Q: What does ML-r²SCAN give for LaTi10Sn7 [P-3m1]?
A: The shear modulus is 57 GPa.

Q: What does ML-r²SCAN give for TiRhNiAu [Pmmm]?
A: The shear modulus is 102 GPa.

Task: estimate the ML-r²SCAN result for hexagonal PmIr2 [P63/mmc, #194].
Answer: shear modulus 74 GPa

Task: estimate the ML-r²SCAN result for rhombohedral MgSc7Pb2N6 [R3m, #160].
Answer: shear modulus 81 GPa

Q: What does ML-r²SCAN give for orthorhombic Y15Al9Fe3Rh4F6 [Fmm2, #42]?
A: The shear modulus is 45.7 GPa.

Q: What does ML-r²SCAN give for Sr2MnO4 [Fddd]?
A: The shear modulus is 36.9 GPa.

Task: estimate the ML-r²SCAN result for hexagonal Zr4Fe3 [P6/mmm, #191].
Answer: shear modulus 51 GPa

Q: What does ML-r²SCAN+U give for monoclinic Li7Gd3CrAsO12 [C2, #5]?
A: The shear modulus is 64 GPa.